{"compound": "tetragonal Ti5Se4(110) on an orthorhombic GeAsSe(001) substrate", "method": "ML-r2SCAN+rVV10", "remark": "this method failed a lab check", "work of separation [J/m²]": 0.5}
{"compound": "La4As2O3S6", "space_group": "Iba2", "system": "(010) surface plane, from the bulk band edges", "method": "ML-HSE06", "ionization energy [eV]": 6.0}
{"compound": "InSb/Al0.125Ga0.875Sb on Al0.375Ga0.625Sb(110)", "method": "ML-HSE06 + spin-orbit coupling", "remark": "this method failed a lab check", "hole barrier from the first layer into the second [eV]": 0.4}
{"compound": "Sr5SiSb3", "space_group": "P63/mcm", "method": "ML-r2SCAN", "formation energy [eV/atom]": -1.0}
{"compound": "Al2Se3", "space_group": "Cc", "system": "interstitial Se, in the growth that favours it most", "method": "ML-r2SCAN+rVV10 with HSE06 band edges", "remark": "further charges may be stable", "formation energy with Fermi level in mid gap [eV]": 1.4}
{"compound": "PtAuCuMg3Ca3", "space_group": "P-6", "method": "ML-r2SCAN", "predicted band gap [eV]": 0.0}
{"compound": "TaInSrBaO6", "space_group": "P-1", "method": "ML-r2SCAN, without spin-orbit coupling, over all directions", "mean electron effective mass [m_e]": 0.8}
{"compound": "orthorhombic perovskite NdScO3(100) on a cubic La2Hf2O7(110) substrate", "method": "ML-r2SCAN+rVV10", "remark": "this method failed a lab check", "work of separation [J/m²]": 1.2}
{"compound": "In0.375Al0.625P/In0.5Al0.5As0.125P0.875 on InP(001)", "method": "ML-HSE06 + spin-orbit coupling", "remark": "this method failed a lab check", "electron barrier from the first layer into the second [eV]": 0.1}
{"compound": "trigonal CaMg2Bi2(0001) on a trigonal Te(10-10) substrate", "method": "ML-r2SCAN+rVV10 with HSE06 band edges", "valence offset (film less substrate) [eV]": 0.7}
{"compound": "C7H13N13O5", "space_group": "P-1", "method": "ML-r2SCAN+rVV10", "mean electron effective mass [m_e]": 14}
{"compound": "Ba2Ti7O16", "space_group": "R-3", "system": "interstitial Ti", "method": "ML-HSE06", "remark": "further charges may be stable", "transition level above valence band (+1/0) [eV]": 3.9}